formula  space group  method  remark  result
GaAs$_{0.6875}$P$_{0.3125}$–Ge$_{0.875}$Sn$_{0.125}$ heterointerface grown on Ge(110)  -  ML-HSE06 + spin-orbit coupling  this method failed a lab check  valence band offset of GaAs$_{0.6875}$P$_{0.3125}$ with respect to Ge$_{0.875}$Sn$_{0.125}$ -0.96 eV
glassy HfO$_{2}$-ZrO$_{2}$-SnO$_{2}$ (molar ratio 74:14:12)  -  ML-r2SCAN with HSE06's shift  a learned potential made the glass; this method failed a lab check  predicted Tauc gap energy E$_{T}$ 4.88 eV
Sc3MgCd4  P4/mmm  ML-PBEsol  -  modulus of rigidity (G) 32.7 GPa
crystalline Nb$_{3}$ZrN$_{4}$ electrode on a-ZrO$_{2}$, interfacial oxygen 2 nm⁻²  -  ML-r2SCAN  a learned potential made the glass  unrelaxed W$_{ad}$ 4.15 J/m2